These calculated values have been blurred a little, so none is exact

[approximate HSE06] hexagonal La2O3 [P-3m1], Al at a site normally held by La next to N occupying one O site (remark: the host may rearrange around Al_La–N_O(+7); Al_La–N_O(+7) may not be converged; Al_La–N_O(+5) may not be converged): distance of the +7/+5 level below the conduction band = 4.14 eV
[approximate HSE06] wurtzite GaN [P63mc], nearest-neighbor pair of germanium substituting for gallium and carbon on the gallium site: depth of the +2/+1 level below the CBM = 0.24 eV
[approximate HSE06] wurtzite BeO, vacancy on the O sublattice paired with F on the O sublattice at nearest-neighbour distance: +3/+1 transition level relative to the CBM (downward) = 6.32 eV
[approximate HSE06] monoclinic HfO2, Al on Hf's site next to Si on Hf's site: energy of the 0/-1 transition below the conduction band bottom = 5.11 eV
[approximate HSE06] bixbyite In2O3, V_In-H_i pair (remark: the host may rearrange around v_In–H_i(+2); the host may rearrange around v_In–H_i(+1)): +2/+1 level below the conduction band minimum = 1.94 eV
[approximate HSE06] 4H-SiC [P63mc], P_Si-V_C pair: +3/+2 level below the conduction band minimum = 2.87 eV
[approximate HSE06] HfZrO4 [Pc], W atom occupying a Hf site beside Al on the Hf site, an ordered alloy: depth of the +1/0 level below the CBM = 2.07 eV
[approximate HSE06] cubic Sc2O3 [Ia-3], Mg-on-Sc substitution immediately neighbouring the N-on-O substitution: energy of the +1/0 transition below the conduction band bottom = 3.37 eV
[approximate DFT-HSE06] diamond cubic Si [Fd-3m], Au on Si's site next to interstitial vanadium (V, which isn't a vacancy): (2+/+) charge transition level below the CBM = 1.24 eV
[approximate HSE06] hafnon, HfSiO4, B on the Si sublattice and one Y atom in place of a host Hf atom side by side: E_C − ε(0/-1) = 5.52 eV